Estimated by a model fitted to DFT

At the estimated r2SCAN+rVV10 level, rock salt-type LiF(001) with a Sr(001) overlayer (remark: this method failed a lab check: a work of adhesion's change between two substrates) shows a work of separation of 0.24 J/m².
At the estimated r2SCAN+rVV10 level, Ti3AlN(111) on top of ScSb(100) shows a work of separation of 2.27 J/m².
At the estimated r2SCAN+rVV10 level, P21/m V2O5(001) on Fddd RuAl2(111) shows a work of separation of 2.62 J/m².
At the estimated r2SCAN+rVV10 level, ZrTe2(0001) on top of Ag3AsS3(11-20) (remark: this method failed a lab check: work of separation) shows a work of separation of 0.35 J/m².
According to estimated r2SCAN+rVV10, Ti3Ge(110) on top of rhombohedral Ga2O3(01-12) (remark: this method failed a lab check: work of separation) has a work of separation of 3.11 J/m².
At the estimated r2SCAN+rVV10 level, Fm-3m NiSi2(111) on R-3m Bi(0001) shows a work of separation of 0.62 J/m².
At the estimated r2SCAN+rVV10 level, Cu(111) on top of ScAl3C3(0001) (remark: this method failed a lab check: work of separation) shows a work of separation of 1.65 J/m².
According to estimated r2SCAN+rVV10, LaS(100) on top of Mo3Si(110) has a work of separation of 2.53 J/m².
According to estimated r2SCAN+rVV10, FePt(001) on top of CaCd2As2(10-11) (remark: this method failed a lab check: work of separation) has a work of separation of 2.58 J/m².
According to estimated r2SCAN+rVV10, I-42d AgGaTe2(110) on P63/mmc AgAlO2(10-10) has a work of separation of 0.62 J/m².
According to estimated r2SCAN+rVV10, F-43m AlP(111)A on P-3m1 Pr2O3(0001) has a work of separation of 1.87 J/m².
At the estimated r2SCAN+rVV10 level, Cmcm HfTe5(010) on P-3m1 SnSe2(0001) (remark: this method failed a lab check: work of separation) shows a work of separation of 0.22 J/m².
At the estimated r2SCAN+rVV10 level, V-terminated 211 MAX-type V2AlC(0001) with an Au(001) overlayer (remark: this method has passed no lab check, and failed one on pairs that react) shows a work of separation of 4.11 J/m².
According to estimated r2SCAN+rVV10, NbPd3(112) on top of Au(100) has a work of separation of 3.14 J/m².
According to estimated r2SCAN+rVV10, YRh2(100) on top of TaSb2(20-1) has a work of separation of 2.49 J/m².
At the estimated r2SCAN+rVV10 level, Pmmn Ag3Sn(001) on I4/mcm CuAl2(101) shows a work of separation of 1.79 J/m².